Estimates, from a fitted model

Columns: ML-estimated bulk modulus [gigapascals]; ML-estimated modulus of elasticity [GPa]; ML-estimated formation enthalpy [eV/atom]; ML-estimated Debye temperature θ_D [K]; ML-estimated volume per atom [Å³]
cesium zinc trifluoride (CsZnF3) [#62]: 37.6 51 -2.86 257 17.55
Pr3Co0.78Fe12.22Gd2: 97 101 -0.07 279 16.54
FeNi3P7H2O23: 69 111 -2.13 519 11.37
Ca0.4Ba0.6Co1.93As2: 67 108 -0.63 296 18.74
Li0.97Rb0.03Na2N3H6: 21.4 39.5 -0.39 438 9.81
Zn3N2O8: 48.7 53 -0.97 328 11.88
Ca0.9Mg0.1Ga2Si2O8: 89 95 -2.91 463 13.18
Sm3Y3Nb4O19: 149 165 -3.51 443 12.90
YAl2C [#166]: 106 171 -0.50 542 16.29
Tb(TlO2)3: 148 118 -1.59 282 14.21
Cs3Ag2KTeO6: 35.8 37.6 -1.31 190 21.7
C8.8N0.2H8: 8.5 12.4 0.06 300 9.67
RbAlSiO4: 54 84 -3.15 445 15.14
Eu0.48Tm0.52GdO3 [#12]: 143 175 -3.77 373 14.43
RbCrO2: 129 171 -2.09 461 13.10
Co0.9Hg0.1SbCl [#59]: 55 76 -0.55 261 21.1